Estimates from a network trained on simulations.

LaY2Cu2Al7 (#166) / ML-r²SCAN / mean sound speed: 4.22 km s⁻¹
Mg4MnSe5 (Cm) / ML-r2SCAN+rVV10 shifted to the HSE06 gap / theoretical maximum power conversion efficiency of a 0.5 μm thick solar cell from direct absorption: 1.0 %
La5ZnSi3 (#189) / ML-r²SCAN / ħω of the lowest plasmon: 12.6 eV
Mg2(Se2O5)(SeO3) (#2), at 300 K / ML-r²SCAN / lattice thermal conductivity along the c axis: 2.54 W/m-K